Estimated by a model fitted to DFT

monoclinic HfO2 (P21/c), vacancy of Hf next to interstitial Fe by ML-HSE06 → binding energy (positive if they attract) (v_Hf(-4) + Fe_i(+1) → v_Hf–Fe_i(-3)) 3.07 eV
4H-SiC, Mo on Si's site next to interstitial O by ML-HSE06 → energy lowering upon pairing, Mo_Si(0) + O_i(-2) → Mo_Si–O_i(-2) 0.98 eV
monoclinic ZrO2 (P21/c), complex of a single W atom replacing Zr and one Hf atom in place of a host Zr atom at nearest-neighbour separation by ML-estimated HSE06 → binding energy (positive if they attract) (Hf_Zr(0) + W_Zr(0) → Hf_Zr–W_Zr(0)) 0.02 eV
α-quartz SiO2, Re_Si-F_i pair by ML-HSE06 → binding energy of the complex formed via Re_Si(-1) + F_i(-1) → Re_Si–F_i(-2) -0.24 eV